Estimates for ideal, clean interfaces

trigonal Er<sub>2</sub>O<sub>2</sub>Se(0001)/hexagonal InGaO<sub>3</sub>(0001) | surrogate r2SCAN+rVV10 | separation work: 1.3 J/m2
NaCl-type HgPo(110)/hexagonal Hf(0001) | surrogate r2SCAN+rVV10 | separation work: 2.8 J/m2